Machine-learning estimates for materials that may not exist (not calculations)

We ran ML-r²SCAN+rVV10 on a-Ta0.43Nb0.25Y0.16Zr0.16O2.26 (remark: a learned potential made the glass) and found that its E is 95 GPa.
We ran ML-r²SCAN+rVV10 on a-Zr0.43La0.35Hf0.16Bi0.06O1.795 (remark: a learned potential made the glass) and found that its E is 107 GPa.